At the ML-HSE06+SOC level, SiGe (28.125% Ge)/Si$_{0.78125}$Ge$_{0.1875}$Sn$_{0.03125}$, strained to Ge (001) (remark: this method failed a lab check) shows a conduction-band edge of Si$_{0.78125}$Ge$_{0.1875}$Sn$_{0.03125}$ above that of Si$_{0.71875}$Ge$_{0.28125}$ of -0.01 eV.
At the ML-DFT (r2SCAN) level, the (101) surface of Cs$_{3}$Mn$_{2}$F$_{7}$ (space group I4/mmm) (from the bulk band edges) shows an ionization potential of 4.12 eV.
At the ML-r²SCAN+rVV10 level, amorphous Ti72Al23Si5 oxide (remark: a learned potential made the glass) shows a Young modulus of 128 GPa.
According to ML-r²SCAN+rVV10, stannic sulfate (Sn(SO$_{4}$)$_{2}$) (space group C2/m) (remark: without LO-TO splitting) has a highest optical phonon frequency at Γ of 1364 cm-1.
According to ML-r²SCAN+rVV10, Rb$_{4}$InBr$_{5}$ (space group I4) has an incompressibility of 14.2 GPa.
At the ML-hybrid DFT (HSE06) level, the (130) surface of Sr$_{3}$CuVO$_{6}$ (space group Cmce) (from the bulk band edges) shows an ionization potential of 4.26 eV.
According to ML-r²SCAN with hybrid band edges, a-N$_{0.6}$Tb$_{0.4}$O$_{1.5}$/gallium nitride (remark: a learned potential made the glass; this method failed a lab check; 4f levels left out) has a ΔE$_{c}$ (N$_{0.6}$Tb$_{0.4}$O$_{1.5}$ relative to GaN) of 1.70 eV.
At the ML-hybrid DFT (HSE06) level, $\mathrm{Br_{O}}$ in C$_{26}$H$_{20}$N$_{2}$O$_{8}$ (space group P-1) (remark: further charges may be stable) shows an acceptor ionization energy (-1/0) of 3.08 eV.